Rough figures, taken from calculations and perturbed at random.

Using approximate HSE06 hybrid DFT, we find that the binding energy (positive if they attract) (C_N(-1) + v_N(-1) → C_N–v_N(-2)) for C on N's site next to a vacancy of N in Si2N2O (Cmc21) (remark: C_N–v_N can rearrange into a lower defect; v_N can rearrange into a lower defect) is -0.65 eV.
Modelling a nearest-neighbor Sb_Ge–Si_Ge pair in tetragonal GeO2 with approximate HSE06 hybrid DFT, one finds that the binding energy (positive if they attract) (Sb_Ge(+1) + Si_Ge(0) → Sb_Ge–Si_Ge(+1)) is 0.11 eV.
The approximate HSE06 hybrid DFT number for the binding energy (positive if they attract) (Fermi level at the host's own trapped hole's level) of a nearest-neighbor Al_Zr–Ga_Zr pair in monoclinic ZrO2 (remark: the host may rearrange around Al_Zr–Ga_Zr(+2); the host may rearrange around Al_Zr(+1); the host may rearrange around Ga_Zr(+2)) is 1.7 eV.
We consider a nearest-neighbor F_O–Vac_Ge pair in quartz-type GeO2 (remark: F_O–v_Ge can rearrange into a lower defect; v_Ge can rearrange into a lower defect), for which the approximate PBE0 binding energy (positive if they attract) (F_O(+1) + v_Ge(-2) → F_O–v_Ge(-1)) is 3.9 eV.
According to approximate HSE06 hybrid DFT, the binding energy (positive if they attract) (Be_In(-1) + Zn_In(-1) → Be_In–Zn_In(-2)) for a nearest-neighbor Be_In–Zn_In pair in cubic InP (F-43m) equals about -0.37 eV.
Within approximate HSE06 hybrid DFT, the binding energy (positive if they attract) (Fermi level at the conduction band's bottom) for a nearest-neighbor Y_Zr–H_i pair in monoclinic ZrO2 (P2_1/c) comes to about -0.16 eV.
In approximate r2SCAN meta-GGA, the binding energy (positive if they attract) (F_O(+1) + H_i(+1) → F_O–H_i(+2)) associated with F on O's site next to interstitial H in alpha-quartz SiO2 (P3221) is -0.5 eV.
Result for a nearest-neighbor W_Hf–Vac_Hf pair in ordered Hf0.5Zr0.5O2 (Pc, an ordered alloy) (remark: W_Hf–v_Hf can rearrange into a lower defect; v_Hf can rearrange into a lower defect; a level of W_Hf–v_Hf may be missing), approximate PBE0 level, binding energy (positive if they attract) (W_Hf(+1) + v_Hf(-4) → W_Hf–v_Hf(-3)): about 0.96 eV.
The entry for Al on Hf's site next to interstitial H in HfO2 (Pca21) records the approximate PBE0 binding energy (positive if they attract) (Al_Hf(0) + H_i(+1) → Al_Hf–H_i(+1)) as about 0.21 eV.
What does approximate HSE06 hybrid DFT give for the binding energy (positive if they attract) (Fermi level at the conduction band's bottom) of C on Ga's site next to Si on Ga's site in wurtzite GaN (P63mc)? 0.9 eV.
The approximate HSE06 hybrid DFT prediction for the binding energy (positive if they attract) (Fermi level at the conduction band's bottom) of a nearest-neighbor F_O–Vac_Hf pair in ferroelectric orthorhombic HfO2 (remark: F_O–v_Hf(-5) may not be converged; F_O–v_Hf can rearrange into a lower defect; v_Hf(-4) may not be converged; v_Hf can rearrange into a lower defect) is 0.2 eV.
Approximate r2SCAN meta-GGA | a nearest-neighbor C_N–Si_N pair in β-Si3N4 (P6_3/m) (remark: the host may rearrange around C_N–Si_N(+2)) | binding energy (positive if they attract) (C_N(+1) + Si_N(+1) → C_N–Si_N(+2)) | 1.10 eV
Evaluating the binding energy (positive if they attract) (Fermi level at mid-gap) for a nearest-neighbor Fe_Ga–Ga_i pair in hexagonal GaN (remark: Fe_Ga–Ga_i(+2) has rearranged away from the named sites) with approximate HSE06 hybrid DFT gives about 2.8 eV.
The approximate HSE06 hybrid DFT functional places the binding energy (positive if they attract) (Fermi level at the valence band's top) for a nearest-neighbor Cl_S–Vac_W pair in 2H-WS2 at about 1.27 eV.
In approximate PBE0, the binding energy (positive if they attract) (Mg_Ga(-1) + Sn_Ga(+1) → Mg_Ga–Sn_Ga(0)) associated with a nearest-neighbor Mg_Ga–Sn_Ga pair in β-Ga2O3 (C2/m) is about 0.17 eV.
Next is a nearest-neighbor Vac_Ca–F_i pair in CaF2 (Fm-3m) (remark: the host may rearrange around v_Ca–F_i(+1); the host may rearrange around v_Ca(+1); a lower state of v_Ca(+1) may be missing), where approximate HSE06 hybrid DFT puts the binding energy (positive if they attract) (v_Ca(+1) + F_i(0) → v_Ca–F_i(+1)) at about 0.72 eV.
With approximate PBE0, the binding energy (positive if they attract) (Sc_Hf(-1) + Y_Hf(-1) → Sc_Hf–Y_Hf(-2)) for a nearest-neighbor Sc_Hf–Y_Hf pair in HfO2 (Pca2_1) is about -0.62 eV.
The approximate HSE06 hybrid DFT value of the binding energy (positive if they attract) (F_O(+1) + Y_Zr(-1) → F_O–Y_Zr(0)) for a nearest-neighbor F_O–Y_Zr pair in monoclinic ZrO2 (P2_1/c) is about 0.5 eV.
